Machine-learning estimates for possibly hypothetical materials:

compound & space group & functional & cohesive energy per atom [eV per atom] \\
\hline
ordered ScSe$_{0.75}$S$_{0.25}$ & Cmmm & ML-r2SCAN+rVV10 & 5.43 \\
BiCsO$_3$ & Pm$\bar{3}$m & ML-r2SCAN & 3.46 \\